| formula | symmetry | theory | maximum ωLO(Γ) [cm^-1] |
|---|---|---|---|
| Na2TiSi2O7 | P21/c | ML-DFT-r2SCAN | 1154 |
| Cd3TeS2 | Fdd2 | ML-r2SCAN+rVV10 | 296 |
| orthorhombic Sr2HfSe4 | Pbam, #55 | ML-r2SCAN+rVV10 | 232 |
| Mg3MnTe4 | Pmn21 | ML-r2SCAN+rVV10 | 280 |